1. Ba₈P₃N(031) surface [C222]: an ML model of the study of adsorption in HSE06+D4 (starting from r2SCAN's structures) adsorption energy of CO by HSE06+D4 -1.42 eV
2. non-crystalline (SiO₂)₀.₇₈₈(P₂O₅)₀.₁₂₁(B₂O₃)₀.₀₉₁: ML-r2SCAN+rVV10 (remark: a learned potential made the glass) Young's modulus 55 GPa
3. Bi₄TiZr₂Lu [Cc]: ML-r2SCAN+rVV10 estimated band gap 0.00 eV
4. Bi2O2S [R-3m], Bi migration by the interstitial mechanism, charge: 3, path: the easiest: ML-r2SCAN+rVV10 on a learned potential's paths migration barrier 1.07 eV